Properties predicted by machine learning for possibly hypothetical materials (not first-principles results):

## Ga$_2$O$_3$/Si$_3$Ge heterojunction
ML-r2SCAN with hybrid band edges results
remark: a learned potential made the glass; this method failed a lab check
electron barrier: -0.4 eV

## monoclinic Al$_3$Ga$_2$Sb$_5$Te$_5$O$_{30}$ [#4]
ML-r2SCAN+U results
bulk modulus: 119 GPa

## AlP/In0.9375Ga0.0625As on GaSb(110)
ML-HSE06 + spin-orbit coupling results
remark: this method failed a lab check
hole barrier from the first layer into the second: -0.4 eV

## rock salt-structured NbN(110) covered by Na(110)
ML-r2SCAN+rVV10 results
remark: this method failed a lab check
work of separation: 1.5 J/m²

## BaLaPt2 [R-3m], (10-11) surface
ML-DFT (r2SCAN) results
work function: 2.4 eV

## Sr2Ca3Zn10O15 [C2], temperature: 300
ML-DFT (r2SCAN) results
mean lattice thermal conductivity with one isotope of each element at 300 K by the Boltzmann equation in r2SCAN: 3.2 W/(m K)

## tetragonal Ca$_4$NpN$_5$ [#87]
ML-hybrid DFT (HSE06) results
predicted band gap: 2.3 eV

## thortveitite-structured Y$_2$Si$_2$O$_7$(111) covered by Pb(111)
ML-r2SCAN+rVV10 with HSE06 band edges results
electron barrier: 2.5 eV

## orthorhombic SrCaHf$_2$O$_6$ [#31]
ML-DFT (r2SCAN) results
mean electron effective mass: 0.8 electron masses

## triclinic Ni$_{37}$Ir$_2$O$_{40}$ [#2], 300 K
ML-r2SCAN+U results
isotopically pure lattice thermal conductivity: 14 W/(m K)

## orthorhombic Zr$_2$Rh$_5$As [#55]
ML-DFT (r2SCAN) results
plasma energy in r2SCAN: 1.2 eV

## monoclinic Y$_2$VO$_5$ [#15]
ML-r2SCAN+U results
shear modulus: 46 GPa

## orthorhombic Zn$_2$FeScO$_5$ [#62], (0 0 1) facet, from the bulk band edges
ML-r2SCAN+U results
ionization potential: 5.8 eV

## orthorhombic Sr$_5$Sn$_2$Sb$_6$ [#55], (1 0 0) facet, from the bulk band edges
ML-r2SCAN+rVV10 results
ionization potential: 3.1 eV

## amorphous In$_{15}$Ga$_{11}$Se$_{74}$ (at.%)
ML-r2SCAN+rVV10 results
remark: a learned potential made the glass
density: 4.9 g/cm³

## LaBi2O4Cl [P4/mmm]
ML-DFT (r2SCAN) results
bulk modulus: 69 GPa

## monoclinic Rb$_2$Ca$_2$NpS$_6$ [#12]
ML-DFT (r2SCAN) results
mean electron effective mass: 11 electron masses

## KNbO$_3$/K$_{0.5}$Ag$_{0.5}$Ta$_{0.5}$Nb$_{0.5}$O$_3$ interface, pseudomorphic on KTaO$_3$(001)
an ML model of a dielectric-dependent hybrid + spin-orbit coupling results
remark: this method failed a lab check
electron barrier from the first layer into the second: 0.3 eV

## ZrO2 [P21/c], Ga on Zr's site
ML-hybrid DFT (HSE06) results
remark: further charges may be stable
transition level above valence band (0/-1): 0.8 eV

## Fe$_{81}$Co$_5$Si$_{14}$ glass (at.%)
ML-DFT (r2SCAN) results
remark: a learned potential made the glass
density: 7.3 g/cm³

## Ta(110) on MoC(10−10) (tungsten carbide structure)
ML-r2SCAN+rVV10 results
remark: this method failed a lab check
work of separation: 6.0 J/m²

## rhombohedral CaSnF$_6$(01$\bar{1}$2)/cubic CuBr(110) stack
ML-r2SCAN+rVV10 with HSE06 band edges results
valence offset (film less substrate): -5.8 eV

## Cu [Fm-3m], dilute Th solute
ML-DFT (r2SCAN) results
heat of solution from its element: 1.7 eV

## orthorhombic VSnGe [#62], (0 1 2) facet
ML-DFT (r2SCAN) results
work function: 4.3 eV